# Surrogate-model predictions for real and hypothetical materials (not calculations)

We ran ML-r2SCAN+rVV10 on amorphous Sr96S4 oxynitride with 64% N (remark: a learned potential made the glass) and found that its formation energy is -1.6 eV atom⁻¹.

We ran ML-HSE06 on Al4 Ge1 O8 (space group No. 12) and found that its formation energy is -2.8 eV atom⁻¹.

When Cs2 I6 Li1 Rh1 (space group No. 164) is calculated with ML-r2SCAN and r2SCAN+rVV10, the static dielectric constant ε$_{0}$ is 7.

When F6 Hg1 Mn2 (space group No. 136) is calculated with ML-r²SCAN, the static dielectric constant ε$_{0}$ is 8.

We ran ML-r²SCAN on melt-quenched amorphous Ca$_{16.7}$Sn$_{12.1}$Ge$_{10.1}$O$_{61.1}$ (remark: a learned potential made the glass) and found that its static k value is 12.

When BL TaFeTe$_{4}$ is calculated with ML-r2SCAN+rVV10 (remark: this method failed a lab check), the separation energy per unit area is 0.36 J/m².

When MoRhSi (space group Pnma) is calculated with ML-r²SCAN, the bulk resistivity at room temperature is 92 μΩ-cm.

When Ge1 Rh1 S1 (space group No. 63) is calculated with ML-r2SCAN+rVV10, the bulk modulus B is 129 GPa.

We ran ML-r2SCAN+U and HSE06 on Hf3 Mn9 Ni1 O29 (space group No. 187) and found that its static dielectric constant ε$_{0}$ is 15.

When the (11-26) surface of Ba2CoTc4W (space group R-3m) is calculated with ML-r²SCAN, the surface energy σ is 0.9 J/m².

When the (40-41) surface of Ba2MnCaSe4 (space group R-3) (from the bulk band edges) is calculated with ML-HSE06, the ionization potential (IP) is 4.8 eV.

We ran ML-r²SCAN on melt-quenched amorphous Ta$_{17.6}$Nb$_{6.5}$Zr$_{5.3}$O$_{70.7}$ (remark: a learned potential made the glass) and found that its static k value is 20.

When melt-quenched amorphous Hf$_{23.5}$W$_{7.4}$O$_{69.1}$ is calculated with ML-r2SCAN+rVV10 (remark: a learned potential made the glass), the mass density (ρ) is 8.2 g/cm3.

When Ag5Pt2In5(SO4)12 (space group P2/m) is calculated with ML-HSE06, the predicted band gap is 3.2 eV.

When Ca1 Cu1 O8 W2 (space group No. 2) is calculated with ML-HSE06, the predicted band gap is 3.6 eV.

We ran ML-r²SCAN on AgMg2GaS4 (space group Cc) and found that its CBM effective mass is 0.27 m₀.

When In8Cu3Pt21O48 (space group Cmmm) is calculated with ML-r²SCAN, the modulus of elasticity in shear is 72 GPa.

We ran ML-r2SCAN+rVV10 on PbSe(100) (Fm$\bar{3}$m) on AlInP$_{2}$(001) (P$\bar{4}$m2) [zincblende (100)] (remark: this method failed a lab check) and found that its work of separation per unit area is 0.8 J/m².

When monolayer SnO on TiSe2 is calculated with ML-r2SCAN+rVV10, the work of adhesion W$_{adh}$ for rigid separation is 0.2 J/m².

When NaLiSiP3 (space group R-3m) is calculated with ML-HSE06, the predicted band gap is 1.6 eV.

We ran ML-r²SCAN on Ag3 Ca3 Ge2 Ir1 (space group No. 189) and found that its bare plasma frequency ω$_{pl}$ is 3.5 eV.

When the (112) surface of Zr2GaCu9RhO12 (space group P4mm) is calculated with ML-r2SCAN+rVV10, the E$_{vac}$ − E$_{F}$ is 4.9 eV.

When C$_{6}$H$_{5}$Cl$_{2}$N (space group No. 14) is calculated with ML-r2SCAN and r2SCAN+rVV10, the static dielectric constant ε$_{0}$ is 3.9.

We ran ML-r²SCAN on O5 Se1 Ti1 (space group No. 33) and found that its predicted band gap is 3.1 eV.